ML-HSE06 with spin–orbit coupling gives ZnS0.1875Se0.75Te0.0625/Hg0.3125Zn0.6875Se, coherently strained to (110)-oriented Si0.25Ge0.75 (remark: this method failed a lab check) a hole barrier from the first layer into the second of -0.31 eV.

ML-r²SCAN gives Sr2CuBO6 in I4/m, No. 87 an electron effective mass of 1.67 m_e.

ML-HSEsol gives zinc fluorosilicate in P-31c, No. 163 a predicted band gap of 8.74 eV.

ML-r²SCAN gives NbVGaNi9 in R3m, No. 160 a predicted band gap of 0.00 eV.

ML-r2SCAN with HSE06 band edges gives ErSi on an α-Ga2O3 (11-20) substrate (remark: this method failed a lab check; 4f levels left out) an electron barrier of 0.16 eV.

ML-r2SCAN+rVV10 with HSE06 band edges predicts that C2/m Sb2AsS2(20-1) on I4/mmm K2UO4(001) has a valence offset (film less substrate) of 1.61 eV.

ML-r2SCAN+rVV10 with HSE06 band edges gives ZrGeTe4 (010) on top of hexagonal GaN (10-10) a valence offset (film less substrate) of 1.61 eV.

ML-HSE gives Al2HfGeTe4 in P-3m1, No. 164 a predicted band gap of 0.38 eV.

ML-r²SCAN gives Ag2SiSe3 in Imm2, No. 44 an electron effective mass of 0.122 m_e.

ML-r²SCAN gives Sm2W3Si4 in P21/c (remark: 4f levels left out) a predicted band gap of 0.00 eV.

ML-r²SCAN gives V2Co13Ge12Au4 in P6/mmm a predicted band gap of 0.00 eV.

ML-r2SCAN+rVV10 gives GeS2 in Ibam a mean linear thermal expansion at 300 K of 19.6 ppm/K.

ML-HSE06 with spin–orbit coupling predicts that In0.0625Al0.9375As/Al0.9375Ga0.0625As0.0625P0.9375, coherently strained to (110)-oriented GaAs (remark: this method failed a lab check) has an electron barrier from the first layer into the second of -0.26 eV.

ML-r2SCAN+rVV10 gives Th3Co2P6Os4(10-10) in P3m1, No. 156 a surface energy of 1.91 J/m2.

ML-r²SCAN gives a single S ↔ V site swap in V3S in I-42m, No. 121 (charge: 0) an energy to exchange two nearby atoms of 3.01 eV.

ML-r²SCAN predicts that MgTa2C3(11-21) in P6_3/mcm, No. 193 has a surface energy of 1.87 J/m2.

ML-r2SCAN+rVV10 predicts that melt-quenched amorphous SrO-ZrO2 (37 mol% ZrO2, balance SrO) (remark: a learned potential made the glass) has a Young's modulus of 71 GPa.

ML-r2SCAN+rVV10 gives Rb6BaI8(211) in Fm-3m, No. 225 an ionization potential of 5.42 eV.

ML-r2SCAN+rVV10 gives the ThSe (100)/Ru (10-11) interface, fit 2 (remark: this method failed a lab check) a work of separation of 3.22 J/m².

ML-r2SCAN with HSE06 band edges predicts that ZrRu2 on a SiGe (100) substrate (remark: this method failed a lab check) has an electron barrier of 0.55 eV.

ML-r2SCAN+rVV10 with HSE06 band edges predicts that Mo(110) on BiOCl(001) (matlockite structure) has an electron barrier of -0.10 eV.

ML-r2SCAN+U gives FeBi2NiO6 in R3, No. 146 a shear modulus of 54 GPa.

ML-r2SCAN+rVV10 predicts that K2RbCuWTeS4 in P2_1/m, No. 11 has a predicted band gap of 0.90 eV.

ML-r2SCAN+rVV10 predicts that amorphous Sr0.5Hf0.43Sc0.07O1.465 (remark: a learned potential made the glass) has a density of 6.39 g/cm³.